Estimates, from a fitted model

Columns: ML-estimated high-frequency dielectric constant; ML-estimated thermal conductivity [W/(cm K)]; ML-estimated shear modulus [GPa]; ML-estimated fundamental band gap [eV]; ML-estimated θ_D [K]
K0.8Na0.2O1.87: 2.38, 0.011, 9.9, 1.89, 270
Fe3DyO3F6: 3.23, 0.031, 46.5, 2.78, 420
Bi0.0736Fe0.8464O: 6.9, 0.032, 53, 0.86, 430
BeTeO3: 3.62, 0.030, 30.5, 4.36, 340
SrNi(SiO3)2 [C2/c]: 2.96, 0.040, 64, 4.76, 560
Ti2Hf3Li6Ba2O15: 3.94, 0.017, 68, 3.93, 450
Sr2CuF2O2: 4.04, 0.042, 50, 2.13, 390
AlLi3As2: 7.3, 0.057, 37.3, 1.87, 420
Cr2Fe0.9Cu0.1S4: 11.8, 0.028, 38.5, 0.98, 380
GaAs0.42P0.58: 9.7, 0.22, 52, 2.03, 390
Fe2Se3O8: 3.91, 0.029, 17.5, 2.74, 280
Be4O11Si2YYb: 2.96, 0.061, 89, 4.40, 660
Ag2CuBr4: 5.00, 0.0046, 6.7, 1.50, 120
Cl3In: 3.16, 0.017, 7.8, 5.10, 170
Ti3Sc2O8: 4.92, 0.036, 72, 0.84, 610
SnAg2SrSe4: 7.5, 0.0049, 14.3, 1.23, 160
Al0.57In0.43P: 8.1, 0.18, 40.9, 2.32, 390
Al0.1176B0.0024Ga0.38In0.5P: 8.9, 0.075, 41.1, 2.03, 360
Cd3Mn4Ba2Ge3P10: 10.6, 0.020, 30.8, 1.08, 280
YbK3Si2S7: 3.85, 0.012, 14.9, 2.66, 250
SmCsS2O8: 2.69, 0.015, 20.4, 7.18, 290
CaS3Ti: 10.9, 0.010, 34.4, 0.78, 370
Ti3Ba4O10 [I4/mmm]: 4.90, 0.018, 63, 3.30, 410
Ir0.67Se1.96S0.04: 14.8, 0.034, 56, 0.74, 270